At the ML-r2SCAN+rVV10 level, Ba2Sr2TeS3 in P42/nmc shows a phonon contribution to the Helmholtz free energy (T = 200 K) of -7.1 meV atom⁻¹.
At the ML-r²SCAN level, KSrIrH6 in F-43m shows a phonon contribution to the Helmholtz free energy (T = 200 K) of 135.9 meV atom⁻¹.
At the ML-r²SCAN level, TaCo3 in Pm-3m shows a phonon contribution to the Helmholtz free energy (T = 200 K) of 17.7 meV atom⁻¹.
According to ML-r2SCAN+rVV10, HfAs4Se7 in R-3m has a phonon contribution to the Helmholtz free energy (T = 200 K) of -7.7 meV atom⁻¹.
According to ML-r²SCAN, CsGaO2 in R-3c has a phonon contribution to the Helmholtz free energy (T = 200 K) of 29.0 meV atom⁻¹.
At the ML-r²SCAN level, TbAl3Co2Rh3 in P41 shows a phonon contribution to the Helmholtz free energy (T = 200 K) of 19.2 meV atom⁻¹.
At the ML-r²SCAN level, SnBF4 in P21/c shows a phonon contribution to the Helmholtz free energy (T = 200 K) of 47.6 meV atom⁻¹.
According to ML-r²SCAN, SrZrRuO6 in P-31c has a phonon contribution to the Helmholtz free energy (T = 200 K) of 47.4 meV atom⁻¹.
At the ML-r²SCAN level, Tb2Cu(SO4)2(ZrO3)2 in P3 shows a phonon contribution to the Helmholtz free energy (T = 200 K) of 69.0 meV atom⁻¹.
At the ML-r2SCAN+U level, NiCoF4 in Cmmm shows a phonon contribution to the Helmholtz free energy (T = 200 K) of 39.9 meV atom⁻¹.
According to ML-r²SCAN, beryllium selenide in F-43m has a phonon contribution to the Helmholtz free energy (T = 200 K) of 48.8 meV atom⁻¹.
According to ML-r2SCAN+U, Ac2FeCrO6 in C222 has a phonon contribution to the Helmholtz free energy (T = 200 K) of 44.5 meV atom⁻¹.